BaAg$_2$CuV$_2$O$_8$ (P-3, trigonal) by ML-r2SCAN+U shifted to the HSE06 gap => long-wavelength birefringence 0.03
Na$_3$Sc$_2$AcS$_6$ (C2/m, monoclinic) by ML-r2SCAN+rVV10 shifted to the HSE06 gap => long-wavelength birefringence 0.14
ordered K$_{1.5}$Na$_{1.5}$IF$_8$ (I-4, tetragonal) by ML-r2SCAN shifted to the HSE06 gap + SOC => long-wavelength birefringence 0.013
Cu$_4$OF$_6$ (P-1, triclinic) by ML-r2SCAN shifted to the HSE06 gap => long-wavelength birefringence 0.13
Ti3Ge2O5(OH)4 (P31m) by ML-r2SCAN+U+rVV10 shifted to the HSE06 gap => long-wavelength birefringence 0.09
Ba$_3$Sc$_2$Zn$_7$Rh$_2$O$_{16}$ (C2/c, monoclinic) by ML-r2SCAN shifted to the HSE06 gap => long-wavelength birefringence 0.06
Cu4FeAl3O8 (P2/m) by ML-r2SCAN+U shifted to the HSE06 gap => long-wavelength birefringence 0.22
CoMnV$_2$O$_8$ (C2/m, monoclinic) by ML-r2SCAN+U shifted to the HSE06 gap => long-wavelength birefringence 0.17